Machine-learning estimates, not calculations

{"formula": "zinc-blende GaAs", "case": "substitutional B on the Ga sublattice paired with substitutional Na on the Ga sublattice", "xc": "estimated HSE06", "binding energy of the -1 complex [eV]": 0.36}
{"formula": "theta-Al2O3", "sg": "C2/m", "case": "Ba on Al's site next to interstitial Li", "xc": "ML-estimated HSE06", "binding energy in the neutral charge state [eV]": 5.85}